Q: What does ML-r2SCAN+rVV10 give for NaCl(110) on a Ba3V2O8(0001) substrate (remark: this method failed a lab check)?
A: The work of separation is 0.59 J/m².

Q: What does ML-RPBE give for the (010) surface of La2Cu3Al in Amm2?
A: The adsorption energy of OH by RPBE is -1.95 eV.

Q: What does ML-r2SCAN+rVV10 with HSE06 band edges give for Fm-3m KF(100) on I-42d CuGaS2(110)?
A: The valence offset (film less substrate) is -3.51 eV.

Q: What does ML-r²SCAN give for a-ZrO2 covered by NiTl (remark: a learned potential made the glass; this method failed a lab check)?
A: The effective work function is 3.98 eV.

Task: estimate the ML-HSE06 result for amorphous Mg58Al34La8 oxide (remark: a learned potential made the glass).
Answer: estimated gap with tail states 4.74 eV

Task: estimate the ML-r2SCAN with HSE06 band edges result for a Mo dopant on an In site (Mo_In) in orthorhombic ordered Na0.5K0.5InS2 in Fmm2 (remark: further charges may be stable).
Answer: transition level above valence band (0/-1) 3.08 eV

Task: estimate the ML-HSE06 + spin-orbit coupling result for the junction between InAs and In0.8125Al0.1875As0.5625P0.4375 (substrate: Zn0.375Cd0.625Se(001)) (remark: this method failed a lab check).
Answer: hole barrier from the first layer into the second 0.39 eV

Q: What does ML-r²SCAN give for cubic InPt2Tb in Fm-3m?
A: The plasma frequency is 6.75 eV.

Task: estimate the ML-r²SCAN result for GaRh2O6 in P42/mnm.
Answer: plasma frequency 1.13 eV

Q: What does ML-r²SCAN give for amorphous Sb92Mg8 oxide (remark: a learned potential made the glass)?
A: The formation energy is -1.85 eV/atom.

Task: estimate the ML-HSE06 result for CdZn2Be2S5 in P1.
Answer: electronic permittivity 5.09

Task: estimate the ML-r2SCAN+rVV10 result for monolayer GeSe on TiS2.
Answer: unrelaxed work of separation 0.38 J/m²

Task: estimate the ML-r²SCAN result for RbCeRuH6 in F-43m.
Answer: hole mass 34 m_e

Task: estimate the ML-r²SCAN result for lanthanum gallium oxynitride glass (Ga/(La+Ga) = 0.26, N/(N+O) = 0.12) (remark: a learned potential made the glass).
Answer: formation energy -2.86 eV/atom

Task: estimate the ML-r²SCAN result for the (001) surface of Ca2Rh2As in P4/mmm.
Answer: work function 2.11 eV

Q: What does ML-r2SCAN with HSE06 band edges give for a N dopant on an O site (N_O) in tetragonal CsNbO5RbY in P4/nmm (optimal growth conditions for forming the defect) (remark: further charges may be stable)?
A: The formation energy with Fermi level in mid gap is 1.58 eV.

Q: What does ML-r2SCAN+rVV10 give for orthorhombic As2BaScSn2 in Cmc2_1?
A: The shear modulus is 22.3 GPa.

Q: What does ML-r²SCAN give for orthorhombic AsBe3GaTe3 (120) in Pmn2_1?
A: The surface energy is 0.44 J/m².

Q: What does ML-r2SCAN+rVV10 with HSE06 band edges give for the Sr(111)–BaO(001) interface?
A: The electron barrier is 0.13 eV.

Task: estimate the ML-r2SCAN+rVV10 result for amorphous Si69Al28Ta3 oxynitride with 46% N (remark: a learned potential made the glass).
Answer: formation energy -2.08 eV/atom

Q: What does ML-r2SCAN+rVV10 give for orthorhombic LaLuS3 in Pnma (calculated at 300 K)?
A: The isotopically pure lattice thermal conductivity is 2.13 W/(m K).

Task: estimate the ML-r²SCAN result for monoclinic AgCl6Fe2Li in Pm.
Answer: electronic permittivity 3.51

Task: estimate the ML-r2SCAN with HSE06's shift result for Ge0.41Te0.33Se0.26 glass (remark: a learned potential made the glass; this method failed a lab check).
Answer: estimated Tauc gap 0.64 eV

Task: estimate the ML-DD-RSH-CAM result for W on Sb's site in Zn2SbN3 in Cmc21 (remark: further charges may be stable).
Answer: transition level above valence band (0/-1) 2.27 eV

Task: estimate the ML-r²SCAN result for the (110) surface of TiPtH in P4/nmm.
Answer: work function 4.23 eV

Task: estimate the ML-HSE06 + spin-orbit coupling result for Si0.34375Ge0.65625/Si0.40625Ge0.59375 on GaAs(001) (remark: this method failed a lab check).
Answer: electron barrier from the first layer into the second -0.06 eV

Task: estimate the ML-r2SCAN+rVV10 result for tetragonal AgGaMn2Se4 in I-42m (remark: without LO-TO splitting).
Answer: top optical phonon 248 cm⁻¹

Task: estimate the ML-r²SCAN result for Ac2O3 in C2/m.
Answer: mean lattice thermal conductivity with one isotope of each element at 300 K by the Boltzmann equation in r2SCAN 1.84 W/(m K)

Q: What does an ML model of a learned potential give for Ge0.69Al0.2La0.11O1.85 glass?
A: The density is 3.70 g/cm³.

Q: What does ML-r²SCAN give for a-SiO2/(Li,Ti)Ox/a-HfO2 (Li:Ti = 75:25 in the interlayer) (remark: a learned potential made the glass; this method failed a lab check; the HfO2 is largely crystalline)?
A: The threshold shift is -0.780 V.

Task: estimate the ML-r²SCAN result for monoclinic N3PZn2 in Cc (calculated at 300 K).
Answer: isotopically pure lattice thermal conductivity 28.3 W/(m K)

Task: estimate the ML-r²SCAN result for dilute-limit In incorporation in hexagonal Ti in P6_3/mmc.
Answer: heat of solution from its element -0.63 eV